## CoSi₂(110)/single-layer GaTe
ML-r2SCAN+rVV10 with HSE06 band edges results
remark: this method failed a lab check
E_c − E_F at the interface: 0.6 eV

## Mn₃Fe₃(PO₄)₄ (space group P1̄), (021̄) surface
ML-r2SCAN results
VBM depth below vacuum: 4.6 eV

## Mg3Ru2O9 (space group P-1)
ML-HSE06 results
formation enthalpy: -1.5 eV atom⁻¹

## BaSnO₃/PbHf₀.₇₅Ti₀.₂₅O₃ heterojunction, (001) orientation, at the in-plane lattice constant of KNbO₃
an ML model of a dielectric-dependent hybrid+SOC results
remark: this method failed a lab check
CBO (PbHf₀.₇₅Ti₀.₂₅O₃ − BaSnO₃): 0.9 eV

## NaBiSeI2 (space group P3c1)
ML-r2SCAN+D4 results
formation enthalpy: -0.9 eV atom⁻¹

## rubidium barium manganese oxide RbBaMnO₄ (space group Pnma)
ML-r2SCAN+U results
remark: without LO-TO splitting
highest-frequency Γ mode without LO–TO splitting: 852 cm-1

## In₀.₃₁₂₅Al₀.₃₇₅Ga₀.₃₁₂₅As/In₀.₉₃₇₅Al₀.₀₆₂₅P heterojunction, (001) orientation, at the in-plane lattice constant of ZnTe
ML-HSE06+SOC results
remark: this method failed a lab check
CBO (In₀.₉₃₇₅Al₀.₀₆₂₅P − In₀.₃₁₂₅Al₀.₃₇₅Ga₀.₃₁₂₅As): 0.0 eV

## PdTeBr₂ in bilayer form
ML-r2SCAN+rVV10 results
remark: this method failed a lab check
energy per unit area required to separate the layers: 0.29 J/m2

## cubic Cu(110)/rhombohedral Ga₇Te₁₀(011̄2) contact
ML-r2SCAN+rVV10 with HSE06 band edges results
remark: this method failed a lab check
E_c − E_F at the interface: 0.8 eV

## amorphous Ga₂O₃–SnO₂–In₂O₃ (32.3 mol% Ga₂O₃, 49.6 mol% SnO₂, 18 mol% In₂O₃)
ML-r2SCAN+rVV10 results
remark: a learned potential made the glass
mass density ρ_m: 6.2 g/cm^3

## MoNCl₃ in bilayer form
ML-r2SCAN+rVV10 results
remark: this method failed a lab check
energy per unit area required to separate the layers: 0.16 J/m2

## amorphous Al₈₂In₅Ge₁₃ (at.%)
ML-r2SCAN with HSE06's shift results
remark: a learned potential made the glass; this method failed a lab check
predicted optical band gap (Tauc): 1.9 eV

## amorphous Sb18Bi19Te63
ML-r2SCAN+rVV10 results
remark: a learned potential made the glass
mass density ρ_m: 6.2 g/cm^3

## amorphous Ge₃₀Te₄₆Se₂₄ (at.%)
ML-r2SCAN+rVV10 results
remark: a learned potential made the glass
mass density ρ_m: 5.0 g/cm^3

## magnesium aluminum oxide Mg₃Al₁₄O₂₄ (space group Cm), interstitial hydrogen atom (Hᵢ), in the growth limit that most favours this defect
ML-r2SCAN with HSE06 band edges results
remark: further charges may be stable
defect formation energy at mid-gap: 0.9 eV

## BaAg11Zn (space group C2/m), Ag and Zn on each other's sites, charge: 0
ML-r2SCAN results
E_f (close antisite pair): -0.1 eV